Machine-learning estimates, not calculations

Crystal  Theory  Remark  Result
orthorhombic CoB(001)/trigonal SiTe2(01-11)  ML-estimated r2SCAN+rVV10  -  work of separation (WoS) 2.48 J m⁻²
rhombohedral La4Ti3O12(0001)/tetragonal ScPO4(110)  ML-estimated r2SCAN+rVV10  -  work of separation (WoS) 1.23 J m⁻²
orthorhombic HfSi2(021)/orthorhombic BaAg2(011)  ML-estimated r2SCAN+rVV10  -  work of separation (WoS) 1.5 J m⁻²
film of Sc(0001) on HfSiO4(100)  ML-estimated r2SCAN+rVV10  this method failed a lab check: a work of adhesion's change between two substrates  interfacial cleavage energy 1.84 J m⁻²
Pm-3m KTaO3(100) on P-4m2 AlInAs2(001) [zincblende (100)]  ML-estimated r2SCAN+rVV10  -  work of separation (WoS) 0.77 J m⁻²
rhombohedral MgTiO3(01-12)/rhombohedral ZnSnF6(01-12)  ML-estimated r2SCAN+rVV10  -  work of separation (WoS) 1.21 J m⁻²
monoclinic ZrTe3(001)/orthorhombic BaZnF4(010)  ML-estimated r2SCAN+rVV10  this method failed a lab check: work of separation  work of separation (WoS) 0.23 J m⁻²
film of Au(001) on corundum-type In2O3(11−20)  ML-estimated r2SCAN+rVV10  this method failed a lab check: a work of adhesion's change between two substrates  interfacial cleavage energy 1.09 J m⁻²
cubic Laves phase PrPt2(100)/cubic MgAl2O4(100)  ML-estimated r2SCAN+rVV10  this method failed a lab check: work of separation  work of separation (WoS) 2.91 J m⁻²
orthorhombic TiGe2(111)/orthorhombic MoP2(021)  ML-estimated r2SCAN+rVV10  -  work of separation (WoS) 2.2 J m⁻²
tetragonal TaTe4(100)/bcc Na(100)  ML-estimated r2SCAN+rVV10  -  work of separation (WoS) 1.02 J m⁻²
pyrochlore Bi2Ir2O7(100)/tetragonal Rb2CaH4(001)  ML-estimated r2SCAN+rVV10  this method failed a lab check: work of separation  work of separation (WoS) 0.67 J m⁻²